# A fitted model's guesses for known or invented materials (not first-principles results)

Calculations on SrCuF4 [Cmc21] with ML-r²SCAN yield a low-frequency dielectric constant of 10.0. Calculations on MgTiO2F2 [Pc] with ML-r2SCANh yield a low-frequency dielectric constant of 17.5. Calculations on Bi3Fe2InO9 [Cc] with ML-r2SCAN+U, with HSE06's ε∞ yield a low-frequency dielectric constant of 41.3. With ML-r²SCAN, we obtain for Rb2MnH6 [Cm] a low-frequency dielectric constant of 6.40. With ML-r2SCANh, we obtain for Ta2Pd2O7 [Fd-3m, #227] a low-frequency dielectric constant of 64.0. With ML-r²SCAN, we obtain for SrBePO4F [P2_1/c, #14] a low-frequency dielectric constant of 7.6. With ML-r2SCAN and r2SCAN+rVV10, we obtain for MgRbI3 [P6_3/mmc, #194] a low-frequency dielectric constant of 9.1. With ML-r2SCAN and r2SCAN+rVV10, we obtain for SnHg3Cl8 [P21/c] a low-frequency dielectric constant of 15.9. With ML-r²SCAN, we obtain for Nd2O2GeN2 [P-3m1, #164] a low-frequency dielectric constant of 18.9. Calculations on K2CoBr4 [P21/m] with ML-r2SCAN+U+rVV10 and HSE06 yield a low-frequency dielectric constant of 5.86. With ML-r²SCAN, we obtain for Be2MgN2 [I4/mcm, #140] a low-frequency dielectric constant of 12.5. Calculations on Li2TiO3 [Cmc21] with ML-r²SCAN yield a low-frequency dielectric constant of 8.1. Calculations on Cs2Y2Ti3O10 [P1] with ML-PBEsol+U yield a low-frequency dielectric constant of 35.0. Calculations on Bi2BaO6 [Pmma, #51] with ML-r2SCAN and HSE06 yield a low-frequency dielectric constant of 13.8. Calculations on Zn2SrO3 [P2_13, #198] with ML-PBE0 yield a low-frequency dielectric constant of 12.0. Calculations on PbSbF7 [P-1, #2] with ML-r2SCAN and r2SCAN+rVV10 yield a low-frequency dielectric constant of 15.7.